Rough figures, taken from calculations and perturbed at random

Compound	Symmetry	System	Functional	Remark	Result
monoclinic HfO2	-	complex of Ba at a Hf site and a W_Hf substitution	approximate HSE06	the host may rearrange around Ba_Hf–W_Hf(+2)	ε(+2/+1) referenced to the valence band edge 0.22 eV
wurtzite AlN	-	Y at an Al site beside Ca at an Al site	approximate HSE06	-	thermodynamic 0/-1 level above the valence band 1.42 eV
quartz (SiO2)	P3221	V_Si-Li_i complex	approximate HSE06	the atom fills the vacancy; v_Si–Li_i(-3) may not be converged	(-2/-3) level measured from the valence band maximum 4.76 eV